Surrogate-model predictions

Formula & Functional & Remark & Result \\
\hline
hexagonal Ru (10$\bar{1}$1)/TiSi$_2$ (001) (Fddd) interface & estimated r2SCAN+rVV10 & - & work of separation (WoS) 5.39 J/m² \\
Fm-3m K2O(111) on F-43m AlP(100) & estimated r2SCAN+rVV10 & - & work of separation (WoS) 0.7 J/m² \\
orthorhombic CaSO$_4$ (010)/tetragonal ScVO$_4$ (110) interface & estimated r2SCAN+rVV10 & - & work of separation (WoS) 0.44 J/m² \\
cubic BaF$_2$ (110)/tetragonal TeO$_2$ (110) interface & estimated r2SCAN+rVV10 & - & work of separation (WoS) 0.31 J/m² \\
I4/m Nb5Se4(110) on Fm-3m NbC(100) & estimated r2SCAN+rVV10 & - & work of separation (WoS) 1.14 J/m² \\
trigonal NiTe$_2$ (0001)/orthorhombic Ta$_5$B$_6$ (010) interface & estimated r2SCAN+rVV10 & - & work of separation (WoS) 1.57 J/m² \\
tetragonal Ti$_2$N (210)/orthorhombic Cu$_2$GeTe$_3$ (010) interface & estimated r2SCAN+rVV10 & - & work of separation (WoS) 2.13 J/m² \\
monoclinic Ta$_6$S (100)/cubic Y$_2$Ti$_2$O$_7$ (110) interface & estimated r2SCAN+rVV10 & this method failed a lab check: work of separation & work of separation (WoS) 1.5 J/m² \\
RuAl (110)–Ti-terminated 211 MAX-type Ti$_2$SnC (0001) interface & estimated r2SCAN+rVV10 & this method has passed no lab check, and failed one on pairs that react & interfacial cleavage energy 4.88 J/m² \\
face-centered cubic Rh (111)/rhombohedral Ti$_8$C$_5$ (01$\bar{1}$5) interface & estimated r2SCAN+rVV10 & - & work of separation (WoS) 4.58 J/m² \\
face-centered cubic Pd (111)/HfO$_2$ (001) (Pbca) interface & estimated r2SCAN+rVV10 & this method failed a lab check: work of separation & work of separation (WoS) 1.43 J/m² \\
hexagonal close-packed Os (0001)/rhombohedral RbTmS$_2$ (0001) interface & estimated r2SCAN+rVV10 & this method failed a lab check: work of separation & work of separation (WoS) 0.41 J/m² \\
MAX-phase Ti$_2$GaN (10$\bar{1}$1)/cubic BeS (110) interface & estimated r2SCAN+rVV10 & this method failed a lab check: work of separation & work of separation (WoS) 1.05 J/m² \\
F-43m YNiSb(110) on I41/amd LuVO4(100) & estimated r2SCAN+rVV10 & - & work of separation (WoS) 1.48 J/m² \\
monoclinic Sc$_2$Si$_2$O$_7$ (010)/cubic BaSe (100) interface & estimated r2SCAN+rVV10 & - & work of separation (WoS) 0.84 J/m² \\
Cmcm Pd3S(111) on I4/mcm SrS2(100) & estimated r2SCAN+rVV10 & this method failed a lab check: work of separation & work of separation (WoS) 1.56 J/m² \\